| Formula | Space group | Case | Method | Remark | Result |
|---|---|---|---|---|---|
| Ga7La7S14O8 | C2/m | - | ML-r2SCAN+rVV10 | - | m_e* 1.7 m0 |
| Sb3Te2O2 | C2/m | (100) surface | ML-r2SCAN+rVV10 | - | workfunction 4.1 eV |
| TlNb7Mg2O20 | P1 | - | ML-DFT-r2SCAN | - | hole effective mass m_p* 6 m0 |
| Ti2CaBaO6 | I4mm | - | ML-r2SCANh | without LO-TO splitting | maximum zone-center phonon frequency (no LO-TO splitting) 831 cm-1 |